Estimated by a model fitted to DFT

{"formula": "Pd(111) (Fm-3m) covered by PdCoO₂(01-15) (R-3m)", "xc": "ML-predicted r2SCAN+rVV10", "work of interfacial separation [J m⁻²]": 2.64}
{"formula": "LaZn₅(11-21) (P6/mmm) covered by Ta(110) (Im-3m)", "xc": "ML-predicted r2SCAN+rVV10", "work of interfacial separation [J m⁻²]": 3.12}
{"formula": "AgMg(110) on top of YF₃(010)", "xc": "ML-predicted r2SCAN+rVV10", "remark": "this method failed a lab check: a work of adhesion's change between two substrates", "work of separation (WoS) [J m⁻²]": 0.37}
{"formula": "P-62m Pt2Ge(11-21) on I41/amd Sn(100)", "xc": "ML-predicted r2SCAN+rVV10", "work of interfacial separation [J m⁻²]": 1.94}
{"formula": "K₂SiF₆(111) (Fm-3m) covered by VIr₃(111) (Pm-3m)", "xc": "ML-predicted r2SCAN+rVV10", "remark": "this method failed a lab check: work of separation", "work of interfacial separation [J m⁻²]": 0.39}
{"formula": "Zr₃Te(110) (I-4) covered by AcH₂(110) (Fm-3m)", "xc": "ML-predicted r2SCAN+rVV10", "work of interfacial separation [J m⁻²]": 1.95}
{"formula": "SrTl(111) (Pm-3m) covered by Tb(0001) (P6₃/mmc)", "xc": "ML-predicted r2SCAN+rVV10", "work of interfacial separation [J m⁻²]": 1.98}
{"formula": "SrF₂(111) (Fm-3m) covered by HfO₂(001) (P4₂/nmc)", "xc": "ML-predicted r2SCAN+rVV10", "work of interfacial separation [J m⁻²]": 1.43}
{"formula": "AcH₂(111) (Fm-3m) covered by Nb₆C₅(110) (C2/m)", "xc": "ML-predicted r2SCAN+rVV10", "work of interfacial separation [J m⁻²]": 2.23}
{"formula": "VRh₃(100) (Pm-3m) covered by ZrSi₂(010) (Cmcm)", "xc": "ML-predicted r2SCAN+rVV10", "work of interfacial separation [J m⁻²]": 6.22}
{"formula": "W(110) (Im-3m) covered by Sb(0001) (R-3m)", "xc": "ML-predicted r2SCAN+rVV10", "work of interfacial separation [J m⁻²]": 1.89}
{"formula": "TiAl(101) on top of Ta-terminated tungsten carbide-structured TaN(10−12)", "xc": "ML-predicted r2SCAN+rVV10", "remark": "this method has passed no lab check, and failed one on pairs that react", "work of separation (WoS) [J m⁻²]": 3.56}
{"formula": "BeF₂(10-10) (P3₁21) covered by Bi₂MgO₆(100) (P4₂/mnm)", "xc": "ML-predicted r2SCAN+rVV10", "work of interfacial separation [J m⁻²]": 1.64}
{"formula": "Pnma TiB(101) on Pmc21 ScAlN2(100) [wurtzite (11-20)]", "xc": "ML-predicted r2SCAN+rVV10", "remark": "this method failed a lab check: work of separation", "work of interfacial separation [J m⁻²]": 3.02}
{"formula": "TaC(100) (Fm-3m) covered by TiO(20-1) (C2/m)", "xc": "ML-predicted r2SCAN+rVV10", "work of interfacial separation [J m⁻²]": 1.91}
{"formula": "CuAlS₂(101) (I-42d) covered by TiRu(110) (Pm-3m)", "xc": "ML-predicted r2SCAN+rVV10", "remark": "this method failed a lab check: work of separation", "work of interfacial separation [J m⁻²]": 2.16}
{"formula": "GeO₂(110) (P4₂/mnm) covered by CaO(100) (Fm-3m)", "xc": "ML-predicted r2SCAN+rVV10", "work of interfacial separation [J m⁻²]": 0.7}
{"formula": "P63/mmc Nb2GaC(0001) on Fd-3m YIr2(110)", "xc": "ML-predicted r2SCAN+rVV10", "work of interfacial separation [J m⁻²]": 5.3}
{"formula": "Zn(0001) on LiYF4(112) (scheelite structure)", "xc": "ML-predicted r2SCAN+rVV10", "remark": "this method failed a lab check: a work of adhesion's change between two substrates", "work of separation (WoS) [J m⁻²]": 0.27}
{"formula": "P43212 Y2Ge2O7(001) on I4/mmm Ba2ZrS4(001)", "xc": "ML-predicted r2SCAN+rVV10", "work of interfacial separation [J m⁻²]": 0.88}
{"formula": "LiGa(110) (Fd-3m) covered by VP(10-10) (P6₃/mmc)", "xc": "ML-predicted r2SCAN+rVV10", "work of interfacial separation [J m⁻²]": 1.71}
{"formula": "GdAlO₃(001) (Pnma) covered by Si(110) (Fd-3m)", "xc": "ML-predicted r2SCAN+rVV10", "work of interfacial separation [J m⁻²]": 2.1}
{"formula": "P63/mmc Na3P(0001) on P63/mmc MoTe2(0001)", "xc": "ML-predicted r2SCAN+rVV10", "work of interfacial separation [J m⁻²]": 0.39}
{"formula": "Pm-3n Nb3Pt(110) on C2/c Ta6S(10-1)", "xc": "ML-predicted r2SCAN+rVV10", "work of interfacial separation [J m⁻²]": 5.13}
{"formula": "YB₆(111) (Pm-3m) covered by Ti(0001) (P6₃/mmc)", "xc": "ML-predicted r2SCAN+rVV10", "work of interfacial separation [J m⁻²]": 4.42}
{"formula": "NbSe₂(0001) (P6₃/mmc) covered by AlTi₄N₃(0001) (P6₃/mmc)", "xc": "ML-predicted r2SCAN+rVV10", "work of interfacial separation [J m⁻²]": 3.1}
{"formula": "Ca₃WO₆(10-1) (P2₁/c) covered by ThNiSn(110) (F-43m)", "xc": "ML-predicted r2SCAN+rVV10", "work of interfacial separation [J m⁻²]": 1.58}
{"formula": "GeO₂(10-11) (P3₁21) covered by SrBi₂O₄(100) (C2/m)", "xc": "ML-predicted r2SCAN+rVV10", "work of interfacial separation [J m⁻²]": 0.45}
{"formula": "Fm-3m NiSi2(111) on P-3m1 Ho2O2Se(0001)", "xc": "ML-predicted r2SCAN+rVV10", "remark": "this method failed a lab check: work of separation", "work of interfacial separation [J m⁻²]": 2.01}
{"formula": "Pt₂Ge₃(201) (Pnma) covered by ThIr₅(10-10) (P6/mmm)", "xc": "ML-predicted r2SCAN+rVV10", "work of interfacial separation [J m⁻²]": 3.41}
{"formula": "Mg₂GeO₄(110) (Fd-3m) covered by Nb(110) (Im-3m)", "xc": "ML-predicted r2SCAN+rVV10", "remark": "this method failed a lab check: work of separation", "work of interfacial separation [J m⁻²]": 2.82}
{"formula": "SrMg₂Bi₂(10-11) (P-3m1) covered by ScRh₃(111) (Pm-3m)", "xc": "ML-predicted r2SCAN+rVV10", "remark": "this method failed a lab check: work of separation", "work of interfacial separation [J m⁻²]": 1.77}